Estimated by a model fitted to DFT

With ML-HSE06, we obtain for the Cl_F-Ga_Ca pair in fluorite CaF2 (remark: shallow levels aren't counted) a transition level for +1/-1 relative to the VBM of 7.33 eV.